Q: What does ML-DFT-r2SCAN give for a crystalline Ir₃Ru/a-SiO₂ stack (remark: a learned potential made the glass; this method failed a lab check)?
A: The metal gate effective work function is 5.04 eV.

Q: What does ML-DFT-r2SCAN give for Ba₅Ga₃MnPt₁₂Sr [P4/mmm]?
A: The E_form is -0.80 eV atom⁻¹.

Task: estimate the ML-DFT-PBEsol result for Ba₂InPt₄Sn₃ [P-4m2].
Answer: E_form -0.76 eV atom⁻¹

Q: What does ML-r2SCAN+rVV10 with HSE06 band edges give for Re(0001) on PbWO4(001) (scheelite structure)?
A: The φBn is 1.53 eV.

Task: estimate the ML-r2SCAN with HSE06 band edges result for Cr₃Ga on Ge(110) (remark: this method failed a lab check).
Answer: φBn 0.50 eV

Task: estimate the ML-DFT-HSE06 result for Cs₂PaSe₄U [P2/m].
Answer: estimated band-gap energy 0.00 eV

Task: estimate the ML-r2SCANh result for MnO₂ (manganese dioxide) [I4₁/a].
Answer: static dielectric constant ε0 13.8

Q: What does ML-DFT-r2SCAN give for a Ta₃Zr/a-ZrO₂ stack, with 2 O/nm² at the interface (remark: a learned potential made the glass)?
A: The ideal work of separation with unrelaxed surfaces is 3.84 J m-2.